Estimated by a model fitted to DFT

ML-predicted r²SCAN+rVV10 gives a HfRu(111)/YGa₂(101̄1) stack a work of separation of 3.6 J/m².
ML-predicted r²SCAN+rVV10 gives a NdAlO₃(011̄2)/BeTe(110) stack a work of separation of 0.76 J/m².
ML-predicted r²SCAN+rVV10 predicts that the Mg(0001)/corundum-type Al₂O₃(011̄2) interface (remark: this method failed a lab check: a work of adhesion's change between two substrates) has a work of separation of 0.91 J/m².
ML-predicted r²SCAN+rVV10 gives P63/mmc SrCuAs(0001) on P-62m CaAgAs(10-10) a work of separation of 1.71 J/m².
ML-predicted r²SCAN+rVV10 predicts that a PdTe(101̄0)/BiOCl(001) stack (remark: this method failed a lab check: work of separation) has a work of separation of 0.2 J/m².
ML-predicted r²SCAN+rVV10 gives a CoAsS(010)/Rb₂HgO₂(101) stack a work of separation of 0.25 J/m².
ML-predicted r²SCAN+rVV10 gives a Nb₅B₆(010)/Xe(110) stack (remark: this method failed a lab check: work of separation) a work of separation of 0.36 J/m².
ML-predicted r²SCAN+rVV10 gives a Pm(0001)/Ti₅Si₃(0001) stack a work of separation of 2.84 J/m².